ML estimates for real and hypothetical materials.

According to ML-r²SCAN, Al10Hf6La2Ta3 [Immm, #71] has an rms electron group velocity at EF of 2.80 ×10⁵ m/s.

At the ML-r²SCAN+rVV10 level, CoSi(100) [P213] on top of Sr2ZnN2(001) [I4/mmm] shows a minimum interfacial distance of 1.79 angstrom.

According to ML-HSE06, B33Be2N33 [C2, #5] has a sub-bandgap reflectance of 0.110.

At the ML-r²SCAN level, Na2PuScSe4 [P31c, #159] shows a separation between the lowest conduction band and the next one of the same spin of 0.02 eV.

At the ML-r²SCAN level, AgCs3O8P2 [C2/m, #12] shows an electron DOS mass mde of 6.6 m0.

At the ML-r²SCAN level, GaO2Pt [P21/m, #11] shows a cell volume per atom of 11.6 Å³ per atom.

According to ML-r²SCAN+rVV10, CaSe3Ti [P63/mmc, #194] has a ρλ along the worst axis of 91 ×10⁻¹⁶ Ω m².

According to ML-r²SCAN, BaGaS8Sb2Tl5 [P-1, #2] has a band gap pressure coefficient of -119 meV/GPa.